Estimated by a model fitted to DFT

{"compound": "Fm-3m YH2(111) on Fd-3m LaMg2(110)", "method": "ML-estimated r²SCAN+rVV10", "ideal work of separation (W_sep) [J/m2]": 1.2}
{"compound": "R-3c TeO3(0001) on P-3m1 CaO2H2(0001)", "method": "ML-estimated r²SCAN+rVV10", "ideal work of separation (W_sep) [J/m2]": 0.8}
{"compound": "Pt(100)/cubic GeTe(100) stack", "method": "ML-estimated r²SCAN+rVV10", "remark": "this method failed a lab check: work of separation", "ideal work of separation (W_sep) [J/m2]": 3}
{"compound": "P-3m1 Co2AlSi2(0001) on C2/c LaNbO4(110)", "method": "ML-estimated r²SCAN+rVV10", "remark": "this method failed a lab check: work of separation", "ideal work of separation (W_sep) [J/m2]": 0.9}
{"compound": "cubic CuI(110)/Ca₂Ge(100) stack", "method": "ML-estimated r²SCAN+rVV10", "ideal work of separation (W_sep) [J/m2]": 0.8}
{"compound": "NbB₂(0001)/V₂O₅(001) stack", "method": "ML-estimated r²SCAN+rVV10", "remark": "this method failed a lab check: work of separation", "ideal work of separation (W_sep) [J/m2]": 3.6}
{"compound": "CoSn₂(101)/LiPb(11-20) stack", "method": "ML-estimated r²SCAN+rVV10", "ideal work of separation (W_sep) [J/m2]": 1.1}
{"compound": "Fe₃C(010)/SrSb₂O₆(10-11) stack", "method": "ML-estimated r²SCAN+rVV10", "remark": "this method failed a lab check: work of separation", "ideal work of separation (W_sep) [J/m2]": 2.4}
{"compound": "MoP₂(010)/ScS(100) stack", "method": "ML-estimated r²SCAN+rVV10", "ideal work of separation (W_sep) [J/m2]": 1.5}
{"compound": "Ti₃InN(100)/InGaP₂(112) [zincblende (110)] stack", "method": "ML-estimated r²SCAN+rVV10", "remark": "this method failed a lab check: work of separation", "ideal work of separation (W_sep) [J/m2]": 2.3}
{"compound": "ScGe₂(001)/Ta₂C(01-11) stack", "method": "ML-estimated r²SCAN+rVV10", "ideal work of separation (W_sep) [J/m2]": 2.7}
{"compound": "AlAs(110)/CuGaSe₂(103) stack", "method": "ML-estimated r²SCAN+rVV10", "ideal work of separation (W_sep) [J/m2]": 0.9}
{"compound": "YCuS₂(100)/Cu₃PSe₄(010) stack", "method": "ML-estimated r²SCAN+rVV10", "ideal work of separation (W_sep) [J/m2]": 0.7}
{"compound": "SrHg(100)/tetragonal GeO₂(100) stack", "method": "ML-estimated r²SCAN+rVV10", "remark": "this method failed a lab check: work of separation", "ideal work of separation (W_sep) [J/m2]": 2.3}
{"compound": "TaSi₂(0001)/Ru(0001) stack", "method": "ML-estimated r²SCAN+rVV10", "ideal work of separation (W_sep) [J/m2]": 5.6}
{"compound": "ZrW₂(111)/CuPN₂(100) stack", "method": "ML-estimated r²SCAN+rVV10", "remark": "this method failed a lab check: work of separation", "ideal work of separation (W_sep) [J/m2]": 5.3}
{"compound": "SrMg₂Bi₂(0001)/MgCl₂(0001) stack", "method": "ML-estimated r²SCAN+rVV10", "ideal work of separation (W_sep) [J/m2]": 0.2}
{"compound": "CaS(100)/Sr₂Nb₂O₇(010) stack", "method": "ML-estimated r²SCAN+rVV10", "ideal work of separation (W_sep) [J/m2]": 0.6}
{"compound": "BaAg₅(10-10)/LiGa(100) stack", "method": "ML-estimated r²SCAN+rVV10", "ideal work of separation (W_sep) [J/m2]": 1.7}
{"compound": "Pt(100)/hexagonal Co(10-11) stack", "method": "ML-estimated r²SCAN+rVV10", "ideal work of separation (W_sep) [J/m2]": 4.7}
{"compound": "InTe(111)/As(0001) stack", "method": "ML-estimated r²SCAN+rVV10", "ideal work of separation (W_sep) [J/m2]": 0.4}
{"compound": "Nb(100)/Be(10-10) stack", "method": "ML-estimated r²SCAN+rVV10", "ideal work of separation (W_sep) [J/m2]": 4.2}
{"compound": "InF₃(10-14)/Ag₂BaGeS₄(100) stack", "method": "ML-estimated r²SCAN+rVV10", "ideal work of separation (W_sep) [J/m2]": 0.9}
{"compound": "ErAuSn(110)/AgSbF₆(110) stack", "method": "ML-estimated r²SCAN+rVV10", "ideal work of separation (W_sep) [J/m2]": 2.9}
{"compound": "TmIn₃(110)/ScSe(100) stack", "method": "ML-estimated r²SCAN+rVV10", "ideal work of separation (W_sep) [J/m2]": 1.1}
{"compound": "R-3m B13C2(01-12) on R-3c Al6Ge5(10-11)", "method": "ML-estimated r²SCAN+rVV10", "remark": "this method failed a lab check: work of separation", "ideal work of separation (W_sep) [J/m2]": 3}
{"compound": "KCl(100)/CdTe(110) stack", "method": "ML-estimated r²SCAN+rVV10", "ideal work of separation (W_sep) [J/m2]": 0.2}
{"compound": "RuAl(111)/Pt(100) stack", "method": "ML-estimated r²SCAN+rVV10", "ideal work of separation (W_sep) [J/m2]": 4.9}
{"compound": "P4132 Mo3Al2C(110) on Pm-3m ScF3(110)", "method": "ML-estimated r²SCAN+rVV10", "remark": "this method failed a lab check: work of separation", "ideal work of separation (W_sep) [J/m2]": 1}
{"compound": "BN(0001) (layered boron nitride type)–TiAl(101) interface", "method": "ML-estimated r²SCAN+rVV10", "remark": "this method failed its lab check", "separation work [J/m2]": 0.3}
{"compound": "GaSb(100)/AuBr(001) stack", "method": "ML-estimated r²SCAN+rVV10", "ideal work of separation (W_sep) [J/m2]": 0.4}
{"compound": "NdMg₂(111)/Ge(111) stack", "method": "ML-estimated r²SCAN+rVV10", "remark": "this method failed a lab check: work of separation", "ideal work of separation (W_sep) [J/m2]": 2.4}